Al4Sb3As (P-43m), interstitial S by an ML model of the study of a defect (r2SCAN+rVV10, against HSE06's band edges) (remark: further charges may be stable) => defect's formation energy in mid-gap, under the growth that favours it 2.70 eV
Cs2K2Ta2S11 (Pca21), Cs on S's site, in the growth that favours it most by ML-r2SCAN with HSE06 band edges (remark: further charges may be stable) => formation energy with Fermi level in mid gap 2.19 eV
MgZn2O3 (Imm2), Al on Mg's site, in the growth that favours it most by ML-r2SCAN with HSE06 band edges (remark: further charges may be stable) => formation energy with Fermi level in mid gap -1.08 eV
As4CdGe2Mg (I-4, No. 82), Ho incorporated on the Cd sublattice (Ho_Cd), defect formation energy minimized over growth conditions by ML-r2SCAN+rVV10 with HSE06 band edges (remark: further charges may be stable) => formation energy with Fermi level in mid gap 1.79 eV
Ca2O4Sn (Pbam, No. 55), F incorporated on the O sublattice (F_O), defect formation energy minimized over growth conditions by ML-r2SCAN with HSE06 band edges (remark: further charges may be stable) => formation energy with Fermi level in mid gap -0.21 eV
wurtz-kesterite Li2S4SnZn, Ni incorporated on the Zn sublattice (Ni_Zn), defect formation energy minimized over growth conditions by ML-r2SCAN with HSE06 band edges (remark: further charges may be stable) => formation energy with Fermi level in mid gap 0.40 eV
Ca3Nb2O8 (Pc), interstitial Nb, in the growth that favours it most by ML-r2SCAN with HSE06 band edges (remark: further charges may be stable) => formation energy with Fermi level in mid gap -0.51 eV
Bi2(SeC3)2(SeC4) (C2/c), Mn on C's site by an ML model of the study of a defect (r2SCAN, against HSE06's band edges, with one trapped carrier's self-interaction removed) (remark: further charges may be stable) => defect's formation energy in mid-gap, under the growth that favours it 2.26 eV
La2Ag2O2TeSe (P4mm), Zr on La's site, in the growth that favours it most by ML-r2SCAN with HSE06 band edges (remark: further charges may be stable) => formation energy with Fermi level in mid gap 1.36 eV
ordered Mg0.75Hg0.25S (P-43m, No. 215), H interstitial defect (H_i) by an ML model of the study of a defect (r2SCAN, against HSE06's band edges, with one trapped carrier's self-interaction removed) (remark: further charges may be stable) => defect's formation energy in mid-gap, under the growth that favours it 1.05 eV
TiGeO4 (Cmmm), Sc on Ti's site by an ML model of the study of a defect (r2SCAN, against HSE06's band edges, with one trapped carrier's self-interaction removed) (remark: further charges may be stable) => defect's formation energy in mid-gap, under the growth that favours it 0.87 eV
LaMg3P3 (R-3), P vacancy, in the growth that favours it most by ML-r2SCAN+rVV10 with HSE06 band edges (remark: further charges may be stable) => formation energy with Fermi level in mid gap 0.91 eV
Al2InP3 (Cc, No. 9), C incorporated on the P sublattice (C_P), defect formation energy minimized over growth conditions by ML-r2SCAN with HSE06 band edges (remark: further charges may be stable) => formation energy with Fermi level in mid gap 1.58 eV
BaIn2La2O7 (P4_2/mnm, No. 136), O vacancy (V_O), defect formation energy minimized over growth conditions by ML-r2SCAN with HSE06 band edges (remark: further charges may be stable) => formation energy with Fermi level in mid gap 0.61 eV
LaMgN3Ti (C2/c, No. 15), Po incorporated on the N sublattice (Po_N) by an ML model of the study of a defect (r2SCAN, against HSE06's band edges) (remark: further charges may be stable) => defect's formation energy in mid-gap, under the growth that favours it 3.85 eV
ordered MgTe0.25Se0.75 (R3m, No. 160), Se-on-Mg antisite defect (Se_Mg), defect formation energy minimized over growth conditions by ML-r2SCAN+rVV10 with HSE06 band edges (remark: further charges may be stable) => formation energy with Fermi level in mid gap 2.82 eV
BeS (R3m), Li on Be's site, in the growth that favours it most by ML-r2SCAN with HSE06 band edges (remark: further charges may be stable) => formation energy with Fermi level in mid gap -0.01 eV
GaN (P6_3mc, No. 186), Ga-on-N antisite defect (Ga_N), defect formation energy minimized over growth conditions by ML-r2SCAN with HSE06 band edges (remark: further charges may be stable) => formation energy with Fermi level in mid gap 6.24 eV
Ba2CaO6S (R-3, No. 148), Ca-on-Ba antisite defect (Ca_Ba), defect formation energy minimized over growth conditions by ML-r2SCAN with HSE06 band edges (remark: further charges may be stable) => formation energy with Fermi level in mid gap 0.70 eV
In7NaS10Sb2 (P1, No. 1), Na vacancy (V_Na), defect formation energy minimized over growth conditions by ML-r2SCAN with HSE06 band edges (remark: further charges may be stable) => formation energy with Fermi level in mid gap 0.51 eV
Ge2KO6Y (C2/c, No. 15), Ge vacancy (V_Ge), defect formation energy minimized over growth conditions by ML-r2SCAN with HSE06 band edges (remark: further charges may be stable) => formation energy with Fermi level in mid gap 4.65 eV
Sn2SiS4 (Pnma), Sn vacancy, in the growth that favours it most by ML-r2SCAN with HSE06 band edges (remark: further charges may be stable) => formation energy with Fermi level in mid gap 0.10 eV
BeHgSe2 (P3m1), Se on Hg's site, in the growth that favours it most by ML-r2SCAN+rVV10 with HSE06 band edges (remark: further charges may be stable) => formation energy with Fermi level in mid gap 1.28 eV
NaMgSb (F-43m), Sb on Na's site, in the growth that favours it most by ML-r2SCAN with HSE06 band edges (remark: further charges may be stable) => formation energy with Fermi level in mid gap 1.59 eV